Estimates for ideal, clean interfaces

- hexagonal lanthanum (0001) on chromium (110): ML-estimated r2SCAN+rVV10 work of separation 2.76 J/m²